Estimated by a model fitted to DFT

Task: estimate the estimated r2SCAN+rVV10 result for Er(10-10) grown on BaAg2(011).
Answer: work of separation 1.5 J/m²

Q: What does estimated r2SCAN+rVV10 give for Fm-3m Ag(110) on I4/mmm Pt2Si(100)?
A: The work of separation is 2.6 J/m².

Q: What does estimated r2SCAN+rVV10 give for hexagonal NbN(10-12) grown on Sr4P2O(001) (remark: this method failed a lab check: work of separation)?
A: The work of separation is 2 J/m².

Task: estimate the estimated r2SCAN+rVV10 result for the sinoite-structured Si2N2O(110)–Ca(111) interface (remark: this method failed its lab check).
Answer: work of separation 2.4 J/m²

Q: What does estimated r2SCAN+rVV10 give for Ga(100) grown on MgB2(10-11)?
A: The work of separation is 1.8 J/m².

Task: estimate the estimated r2SCAN+rVV10 result for Cr5B3(101) grown on AlAs(100) (remark: this method failed a lab check: work of separation).
Answer: work of separation 3.2 J/m²

Q: What does estimated r2SCAN+rVV10 give for Rb2S(110) grown on BaF2(110)?
A: The work of separation is 0.4 J/m².

Task: estimate the estimated r2SCAN+rVV10 result for Pn-3m SiC2N4(111) on I4/mmm Ca4As2O(101).
Answer: work of separation 1.6 J/m²

Task: estimate the estimated r2SCAN+rVV10 result for Cu3Au(111) on TiB(210) (FeB structure) (remark: this method has passed no lab check, and failed one on pairs that react).
Answer: work of separation 3.5 J/m²

Task: estimate the estimated r2SCAN+rVV10 result for F-43m CuI(100) on I-42d AgGaSe2(101).
Answer: work of separation 0.4 J/m²

Task: estimate the estimated r2SCAN+rVV10 result for PbS(100) grown on YPtSb(100).
Answer: work of separation 1 J/m²

Q: What does estimated r2SCAN+rVV10 give for P6/mmm LaZn5(10-10) on I-42d ZnGeP2(101) (remark: this method failed a lab check: work of separation)?
A: The work of separation is 2.2 J/m².